Properties predicted by machine learning (not calculations)

| crystal | functional | remark | formation energy [eV/atom] |
|---|---|---|---|
| amorphous silicon boron oxynitride (Si₀.₉₁B₀.₀₉O₀.₂₂N₁.₁₅₆) | ML-r2SCAN+rVV10 | a learned potential made the glass | -1.29 |
| amorphous B43Si42La15 oxide | ML-r2SCAN+rVV10 | a learned potential made the glass | -2.93 |
| amorphous Ti64B20Ge16 oxide | ML-r2SCAN+rVV10 | a learned potential made the glass | -2.87 |
| amorphous Zr₀.₆₆Bi₀.₂₂Nb₀.₀₇Ta₀.₀₅O₁.₉₅ | ML-r2SCAN+rVV10 | a learned potential made the glass | -3.13 |
| amorphous Hf₀.₄₁Sc₀.₂₇Al₀.₂₁Mg₀.₁₁O₁.₆₅ | ML-r2SCAN+rVV10 | a learned potential made the glass | -3.58 |
| amorphous Sn81In19 oxide | ML-r2SCAN+rVV10 | a learned potential made the glass | -1.74 |
| amorphous Ni₀.₄₈La₀.₄₃B₀.₀₉ | ML-r2SCAN meta-GGA | a learned potential made the glass | -0.24 |
| amorphous Zn77In11Ge12 oxide | ML-r2SCAN+rVV10 | a learned potential made the glass | -1.61 |
| melt-quenched amorphous (TiO2)0.654(Ta2O5)0.237(Nb2O5)0.045(BaO)0.064 | ML-r2SCAN+rVV10 | a learned potential made the glass | -3.17 |
| amorphous S₀.₅₂Se₀.₄₁Ag₀.₀₇ | ML-r2SCAN+rVV10 | a learned potential made the glass | 0.14 |
| amorphous N₀.₄Ti₀.₃₂Cu₀.₂₅Zr₀.₀₃ | ML-r2SCAN meta-GGA | a learned potential made the glass | -1.04 |
| amorphous In75Ag15W5Si5 oxide | ML-r2SCAN+rVV10 | a learned potential made the glass | -1.78 |